According to ML-r²SCAN, Ca9Al9Pd2Pt4 [Pnma] has a Debye temperature θ_D of 298 K.
According to ML-r²SCAN, SrPt3S6 [Cmmm] has a Debye temperature θ_D of 263 K.
According to ML-r²SCAN, MgRh2P2 [I4/mmm] has a Debye temperature θ_D of 393 K.
According to ML-r²SCAN, VRhIrPt [Pmmm] has a Debye temperature θ_D of 452 K.
At the ML-r²SCAN level, Pd9Au2In [P4/mmm] shows a Debye temperature θ_D of 243 K.
At the ML-r²SCAN level, Sc4Ag5Zr [P4/mmm] shows a Debye temperature θ_D of 273 K.
According to ML-r²SCAN, CaPdCu2Ge [Imm2] has a Debye temperature θ_D of 260 K.
According to ML-r²SCAN, ScNi3B2 [Imma] has a Debye temperature θ_D of 649 K.
At the ML-r²SCAN level, Ba8Sr6InSn [I4/mmm] shows a Debye temperature θ_D of 132 K.
At the ML-r²SCAN level, V7In [R-3m] shows a Debye temperature θ_D of 402 K.
At the ML-r²SCAN level, Sc5Mg4Pt4 [I4/m] shows a Debye temperature θ_D of 221 K.
According to ML-r²SCAN, Zn2In7Ga4Ir2 [Pmmn] has a Debye temperature θ_D of 249 K.
According to ML-r²SCAN, Y2Ni16Zn [R3m] has a Debye temperature θ_D of 434 K.
According to ML-r²SCAN, ScPd3Sn [P-6] has a Debye temperature θ_D of 254 K.
According to ML-r²SCAN, Pt5CuB [P4/mmm] has a Debye temperature θ_D of 273 K.
According to ML-r²SCAN, Ag4SeO5 [C2/c] has a Debye temperature θ_D of 196 K.
At the ML-r2SCAN+rVV10 level, C7H12ClCuN5O6 [P-1] shows a Debye temperature θ_D of 339 K.
At the ML-r²SCAN level, BiPd3S8 [P6_3mc] shows a Debye temperature θ_D of 226 K.
At the ML-r2SCAN+rVV10 level, MgSr3Se4 [Cmmm] shows a Debye temperature θ_D of 278 K.
According to ML-r²SCAN, Eu2Si [Pnma] has a Debye temperature θ_D of 179 K.
At the ML-r²SCAN level, Nb5As3 [Pmmn] shows a Debye temperature θ_D of 408 K.
According to ML-r²SCAN, Ta2Pt2Cu [Immm] has a Debye temperature θ_D of 298 K.
At the ML-r²SCAN level, Y3Mg3Pt2Cu [P-62m] shows a Debye temperature θ_D of 235 K.
At the ML-r2SCAN+U level, Ba2PtMoO6 [P-1] shows a Debye temperature θ_D of 319 K.